Approximate values from a learned model for materials that may not exist (not calculations):

compound & method & remark & result \\
\hline
F$\bar{4}$3m NbFeSb(100)/Pnma SrGd$_2$O$_4$(001) interface & ML-r2SCAN+rVV10 with HSE06 band edges & 4f levels left out & ΔE$_v$ (NbFeSb relative to SrGd$_2$O$_4$) 2.77 eV \\
P6$_3$/mmc LiO(0001)/R$\bar{3}$ Ba$_2$BiSbO$_6$(01$\bar{1}$2) interface, coincidence cell 3 & ML-r2SCAN+rVV10 with HSE06 band edges & - & ΔE$_v$ (LiO relative to Ba$_2$BiSbO$_6$) -0.64 eV \\
R$\bar{3}$m NaInS$_2$(10$\bar{1}$4)/I$\bar{4}$2d MgSiAs$_2$(101) interface & ML-r2SCAN+rVV10 with HSE06 band edges & - & ΔE$_v$ (NaInS$_2$ relative to MgSiAs$_2$) -1.65 eV \\
F$\bar{4}$3m BeSe(110)/P4$_2$/mnm MgH$_2$(101) interface & ML-r2SCAN+rVV10 with HSE06 band edges & - & ΔE$_v$ (BeSe relative to MgH$_2$) 1.59 eV \\
P-3m1 SrMg2N2(0001) on F-43m GaP(111)B & ML-r2SCAN+rVV10 with HSE06 band edges & - & ΔE$_v$ (SrMg$_2$N$_2$ relative to GaP) -0.37 eV \\
I4$_1$/a BaMoO$_4$(001)/Pm$\bar{3}$m BaSnO$_3$(100) interface & ML-r2SCAN+rVV10 with HSE06 band edges & - & ΔE$_v$ (BaMoO$_4$ relative to BaSnO$_3$) -1.40 eV \\
Imma BaPbO$_3$(001)/I$\bar{4}$2d CuInS$_2$(110) interface, coincidence cell 2 & ML-r2SCAN+rVV10 with HSE06 band edges & - & ΔE$_v$ (BaPbO$_3$ relative to CuInS$_2$) -0.74 eV \\
Pm$\bar{3}$m SrTiO$_3$(100)/Cmce LaOS(111) interface, coincidence cell 2 & ML-r2SCAN+rVV10 with HSE06 band edges & - & ΔE$_v$ (SrTiO$_3$ relative to LaOS) -2.34 eV \\
F-43m CuBr(110) on I-42d ZnSiAs2(101), fit 2 & ML-r2SCAN+rVV10 with HSE06 band edges & - & ΔE$_v$ (CuBr relative to ZnSiAs$_2$) -0.40 eV \\
R3m Sb2TeSe2(0001) on I-4 Cu2ZnSnS4(100), fit 2 & ML-r2SCAN+rVV10 with HSE06 band edges & - & ΔE$_v$ (Sb$_2$TeSe$_2$ relative to Cu$_2$ZnSnS$_4$) 0.96 eV \\
Fm$\bar{3}$m RbCl(100)/Pbcn MgNb$_2$O$_6$(100) interface & ML-r2SCAN+rVV10 with HSE06 band edges & - & ΔE$_v$ (RbCl relative to MgNb$_2$O$_6$) -0.09 eV \\
I$\bar{4}$2m Zr$_3$GeO$_8$(001)/Pa$\bar{3}$ RuS$_2$(100) interface & ML-r2SCAN+rVV10 with HSE06 band edges & - & ΔE$_v$ (Zr$_3$GeO$_8$ relative to RuS$_2$) -2.38 eV \\
4H SiC(11$\bar{2}$0)/Fm$\bar{3}$m Rb$_2$TeCl$_6$(111) interface & ML-r2SCAN+rVV10 with HSE06 band edges & - & ΔE$_v$ (SiC relative to Rb$_2$TeCl$_6$) 1.34 eV \\
P6$_3$/mmc BN(0001)/F$\bar{4}$3m ErNiSb(110) interface & ML-r2SCAN+rVV10 with HSE06 band edges & 4f levels left out & ΔE$_v$ (BN relative to ErNiSb) -3.61 eV \\
F-43m TiNiSn(100) on I-4m2 KGa3(112) & ML-r2SCAN+rVV10 with HSE06 band edges & - & ΔE$_v$ (TiNiSn relative to KGa$_3$) -0.44 eV \\
I4$_1$/amd NbBO$_4$(110)/Cmcm DyCl$_3$(001) interface & ML-r2SCAN+rVV10 with HSE06 band edges & 4f levels left out & ΔE$_v$ (NbBO$_4$ relative to DyCl$_3$) -1.01 eV \\
P$\bar{3}$m1 Hf$_2$N$_2$S(0001)/Cmcm Sr$_3$Sn$_2$O$_7$(100) interface & ML-r2SCAN+rVV10 with HSE06 band edges & - & ΔE$_v$ (Hf$_2$N$_2$S relative to Sr$_3$Sn$_2$O$_7$) 2.63 eV \\
R-3c LaAlO3(10-14) on P4/nmm SnO(001) & ML-r2SCAN+rVV10 with HSE06 band edges & - & ΔE$_v$ (LaAlO$_3$ relative to SnO) -3.38 eV \\
P6$_3$/mmc SrAgP(0001)/P6$_3$/mmc LiNbO$_2$(0001) interface & ML-r2SCAN+rVV10 with HSE06 band edges & - & ΔE$_v$ (SrAgP relative to LiNbO$_2$) 0.89 eV \\
R$\bar{3}$m KSmS$_2$(10$\bar{1}$1)/Pna2$_1$ MgGeN$_2$(010) interface & ML-r2SCAN+rVV10 with HSE06 band edges & 4f levels left out & ΔE$_v$ (KSmS$_2$ relative to MgGeN$_2$) 0.39 eV \\
P3$_1$21 Te(10$\bar{1}$0)/P$\bar{3}$m1 BaMg$_2$P$_2$(0001) interface & ML-r2SCAN+rVV10 with HSE06 band edges & - & ΔE$_v$ (Te relative to BaMg$_2$P$_2$) 0.43 eV \\
P-3m1 BaMg2Sb2(0001) on R-3m Sb2Te2Se(0001) & ML-r2SCAN+rVV10 with HSE06 band edges & - & ΔE$_v$ (BaMg$_2$Sb$_2$ relative to Sb$_2$Te$_2$Se) 0.53 eV \\
P$\bar{3}$m1 MgBe$_2$N$_2$(10$\bar{1}$1)/R$\bar{3}$m ScOF(01$\bar{1}$2) interface & ML-r2SCAN+rVV10 with HSE06 band edges & - & ΔE$_v$ (MgBe$_2$N$_2$ relative to ScOF) 3.23 eV \\
F$\bar{4}$3m ZnSe(110)/P6$_3$/mmc GaSe(0001) interface & ML-r2SCAN+rVV10 with HSE06 band edges & - & ΔE$_v$ (ZnSe relative to GaSe) -0.67 eV \\